Machine-learning estimates, not calculations

We ran ML-predicted r2SCAN on In interstitial carrying total charge +3 in MoS2 (bulk 2H) and found that its migration barrier is 1.3 eV.

We ran ML-HSE06 on Ag on Si's site next to interstitial Na in diamond cubic Si in Fd-3m (remark: shallow levels aren't counted) and found that its -1/-2 ionization level above the VBM is 1.14 eV.

When an oxygen self-interstitial next to a vanadium interstitial in baddeleyite-type HfO$_{2}$ is calculated with estimated HSE06, the association energy (positive if bound) for O$_\text{i}^{2-}$ + vanadium$_\text{i}^{1+}$ → (O$_\text{i}$–vanadium$_\text{i}$)$^{1-}$ is 0.94 eV.

We ran ML-predicted r2SCAN on Cu migration by the vacancy mechanism in ZnSe in F-43m (zinc-blende, on Zn's site, paired with a vacancy of Zn, charge -3) and found that its diffusion barrier is 1.35 eV.

When a nearest-neighbor pair of a cobalt interstitial and an iron atom occupying a beryllium site in wurtzite BeO is calculated with ML-HSE06, the binding energy of the complex formed via Fe_Be(-2) + Co_i(-3) → Fe_Be–Co_i(-5) is -0.19 eV.

We ran estimated HSE06 on a single C atom replacing La next to a vacancy on the La sublattice in hexagonal La2O3 and found that its energy released by the reaction C_La(-5) + v_La(-3) → C_La–v_La(-8) is -1.48 eV.

When Cl on the O site paired with a O vacancy, q = -1 in MgO in Fm-3m (rock-salt) is calculated with estimated HSE06, the hopping barrier for long-range diffusion is 5 eV.

When an extra, interstitial C atom next to interstitial H in anatase TiO2 is calculated with surrogate HSE06 (remark: shallow levels aren't counted), the transition level above valence band (+1/0) is 3.47 eV.

We ran ML-predicted r2SCAN on the interstitial Pt atom in the +2 charge state in BN (zinc-blende) and found that its migration enthalpy is 1.93 eV.

When a nearest-neighbor pair of a F interstitial and Te replacing a P atom in zinc-blende GaP in F-43m is calculated with ML-HSE06, the neutral binding energy is 2.53 eV.

When the Ca_Zn-N_O pair in InGaZnO4 in P2/m (an ordered alloy) is calculated with ML-HSE06 (remark: shallow levels aren't counted), the (+2/0) level measured from the valence band maximum is 1.06 eV.

We ran ML-predicted HSE06 on the first-neighbour pair formed by a single Br atom replacing N and an interstitial H atom in wurtzite GaN (remark: shallow levels aren't counted) and found that its depth of the +3/+1 level below the CBM is 1.62 eV.

We ran ML-HSE06 on molybdenum migration by the interstitial mechanism in BAs in F-43m (zinc-blende, charge +2) and found that its hopping barrier for long-range diffusion is 2.36 eV.

When Ta on the Al site paired with an extra, interstitial Cl atom in zinc-blende AlAs is calculated with ML-HSE06 (remark: shallow levels aren't counted), the E(+1/0) − E_VBM is 1.22 eV.

When the Ge interstitial in the +4 charge state in ZnS (zinc-blende) is calculated with estimated r2SCAN, the rate-limiting migration barrier is 1.82 eV.

When Mo in interstitial configuration [+2] in CdTe (zinc-blende) is calculated with surrogate r2SCAN, the activation energy for migration is 0.97 eV.